Machine-learning estimates for known or invented materials (not calculations):

ML-HSE gives BaCaNd2N2O2 (space group P-4m2) (remark: 4f levels left out) an estimated bandgap energy of 1.59 eV.
ML-r²SCAN+rVV10 gives a K(110) coating on quartz-structured SiO2(0001) (remark: this method failed a lab check) an interfacial work of separation of 0.19 J m⁻².